Machine-learning estimates, not calculations

[estimated HSE06] α-Al2O3, defect pair of Na incorporated on the Al sublattice and Re incorporated on the Al sublattice: binding energy (positive if they attract) (Na_Al(0) + Re_Al(+3) → Na_Al–Re_Al(+3)) = 1.55 eV
[estimated HSE06] 3C-SiC (space group #216), defect pair of P incorporated on the Si sublattice and a C vacancy: binding energy (positive if they attract) (P_Si(+1) + v_C(+1) → P_Si–v_C(+2)) = 0.28 eV
[estimated HSE06] monoclinic HfO2, defect pair of a Hf vacancy and Ni at an interstitial site: binding energy (positive if they attract) (v_Hf(-2) + Ni_i(+2) → v_Hf–Ni_i(0)) = 4.2 eV
[estimated HSE06] diamond cubic Si (space group Fd-3m), Au on Si's site next to interstitial Co: binding energy (positive if they attract) (Au_Si(-1) + Co_i(+1) → Au_Si–Co_i(0)) = 1.04 eV